Properties predicted by machine learning for possibly hypothetical materials (not calculations):

Task: estimate the ML-r2SCAN+U result for Zn2Pt3O8 in C2/m.
Answer: estimated band-gap energy 1.5 eV

Task: estimate the ML-r2SCAN result for amorphous As61B28P11 oxide (remark: a learned potential made the glass).
Answer: static dielectric constant ε_0 6.9

Task: estimate the ML-DD-RSH-CAM result for F vacancy in YAg2F5 in Pnma (remark: further charges may be stable).
Answer: ε(0/1-) − E_v 5.5 eV

Q: What does ML-r2SCAN give for a crystalline VW gate electrode on HfO2 (remark: a learned potential made the glass)?
A: The unrelaxed work of separation is 3.2 J m-2.

Task: estimate the ML-r2SCAN result for EuPd4Sb12 in Im-3.
Answer: E_f -0.4 eV atom⁻¹

Task: estimate the ML-r2SCAN+rVV10 with HSE06 band edges result for monoclinic NdCuS2(001) deposited on hexagonal In2Se3(10-10) (remark: 4f levels left out).
Answer: hole barrier from NdCuS2 into In2Se3 0.4 eV

Task: estimate the ML-r2SCAN result for crystalline IrN on amorphous HfO2 with 7 O/nm² between them (remark: a learned potential made the glass; this method failed a lab check).
Answer: EWF 5.7 eV

Q: What does an ML model of the study of a defect (r2SCAN, against HSE06's band edges) give for a F vacancy in CaBiF5 in P2_1/c (remark: further charges may be stable)?
A: The mid-gap defect formation energy in the most favourable chemical-potential limit is 0.4 eV.

Task: estimate the ML-r2SCAN result for La3Se2O7F3 in Pnma.
Answer: conduction-band effective mass 6 m_0

Task: estimate the ML-r2SCAN result for Co9Zr12Se8S16 (0001) in R-3m.
Answer: work function φ 5.1 eV

Q: What does ML-r2SCAN+rVV10 give for Al2SbP (110) in I-42d?
A: The ionisation energy is 5.5 eV.

Task: estimate the ML-r2SCAN+rVV10 with HSE06 band edges result for a Fe vacancy in HfTcFeSb in F-43m (remark: further charges may be stable).
Answer: ε(0/1-) − E_v 0.3 eV